Estimates for ideal, clean interfaces

We ran ML-estimated r²SCAN+rVV10 on a film of Cmcm ZrSi₂ (010) on Fm3̄m KH (100) (remark: this method failed a lab check: work of separation) and found that its work of separation W_sep is 0.73 J/m2.
When La (111) on a ZnWO₄ (010) (wolframite type) substrate is calculated with ML-estimated r²SCAN+rVV10 (remark: this method failed a lab check: a work of adhesion's change between two substrates), the work of separation W_sep is 1.84 J/m2.
When a film of Pm3̄m YAg (100) on P6₃/mmc NbSe₂ (0001) is calculated with ML-estimated r²SCAN+rVV10, the work of separation W_sep is 3.04 J/m2.
We ran ML-estimated r²SCAN+rVV10 on Pnma TiB(101) on Pmn21 Cu2MgSiS4(010) (remark: this method failed a lab check: work of separation) and found that its work of separation W_sep is 2.18 J/m2.
We ran ML-estimated r²SCAN+rVV10 on a film of Pnma NiSi (001) on Fm3̄m Li₃Sb (100) (remark: this method failed a lab check: work of separation) and found that its work of separation W_sep is 1.74 J/m2.
We ran ML-estimated r²SCAN+rVV10 on a film of P3̄1c Ti₆O (0001) on Fm3̄m Co (110) and found that its work of separation W_sep is 5.54 J/m2.
We ran ML-estimated r²SCAN+rVV10 on R-3 Y6WO12(10-11) on I-42m Cu2ZnGeS4(110) and found that its work of separation W_sep is 1.18 J/m2.
We ran ML-estimated r²SCAN+rVV10 on a film of Pmmn CuTe (001) on Pca2₁ HfO₂ (100) (remark: this method failed a lab check: work of separation) and found that its work of separation W_sep is 0.31 J/m2.
When a film of Pm3̄m HfRu (100) on Fm3̄m MnS (100) is calculated with ML-estimated r²SCAN+rVV10 (remark: this method failed a lab check: work of separation), the work of separation W_sep is 2.61 J/m2.
When Cmcm HfSi2(010) on Cmce BaSiN2(010) is calculated with ML-estimated r²SCAN+rVV10 (remark: this method failed a lab check: work of separation), the work of separation W_sep is 0.62 J/m2.
We ran ML-estimated r²SCAN+rVV10 on a film of P4₂/mnm RuO₂ (110) on I4̄2m Cu₂CdSnTe₄ (001) (remark: this method failed a lab check: work of separation) and found that its work of separation W_sep is 0.78 J/m2.
When Amm2 BaTiO3(100) on F-43m AlAs(100) is calculated with ML-estimated r²SCAN+rVV10, the work of separation W_sep is 1.82 J/m2.
When a film of P6₃/mmc Zr (101̄1) on Pm3̄m BaMoO₃ (110) is calculated with ML-estimated r²SCAN+rVV10, the work of separation W_sep is 3.12 J/m2.
When a film of Pm3̄m YZn (100) on P3̄m1 Zr₅Te₆ (112̄0) is calculated with ML-estimated r²SCAN+rVV10, the work of separation W_sep is 2.1 J/m2.
We ran ML-estimated r²SCAN+rVV10 on a film of Pm3̄m PrCd (111) on P3̄m1 MgO₂H₂ (0001) (remark: this method failed a lab check: work of separation) and found that its work of separation W_sep is 0.92 J/m2.
We ran ML-estimated r²SCAN+rVV10 on a film of Pnnm CuSe₂ (101) on Cmcm YGe₃ (010) and found that its work of separation W_sep is 2.56 J/m2.
We ran ML-estimated r²SCAN+rVV10 on Cmcm Pd3Te2(110) on Pmn21 AgCd2GaS4(010) (remark: this method failed a lab check: work of separation) and found that its work of separation W_sep is 0.97 J/m2.
When Ta (110) on a MoB (112) (α-MoB type) substrate is calculated with ML-estimated r²SCAN+rVV10 (remark: this method has passed no lab check, and failed one on pairs that react), the work of separation W_sep is 5.08 J/m2.
We ran ML-estimated r²SCAN+rVV10 on a film of P4/nmm BaHBr (001) on Fm3̄m KCl (110) and found that its work of separation W_sep is 0.22 J/m2.
When Re (0001) on a V-terminated VB₂ (0001) (aluminium diboride type) substrate is calculated with ML-estimated r²SCAN+rVV10 (remark: this method has passed no lab check, and failed one on pairs that react), the work of separation W_sep is 5.79 J/m2.
When a film of P2₁3 CoSi (110) on F4̄3m ScPdSb (110) is calculated with ML-estimated r²SCAN+rVV10 (remark: this method failed a lab check: work of separation), the work of separation W_sep is 2.82 J/m2.
We ran ML-estimated r²SCAN+rVV10 on a film of Cmcm Zr₃AlN (010) on Pnma Cr₃C (010) and found that its work of separation W_sep is 4.99 J/m2.
When a film of P3₂21 SiO₂ (011̄1) on P4₂/mnm MnF₂ (100) is calculated with ML-estimated r²SCAN+rVV10, the work of separation W_sep is 0.93 J/m2.
We ran ML-estimated r²SCAN+rVV10 on a film of C2/c Y₂MoO₆ (010) on R3̄c Ga₂O₃ (011̄2) and found that its work of separation W_sep is 2.05 J/m2.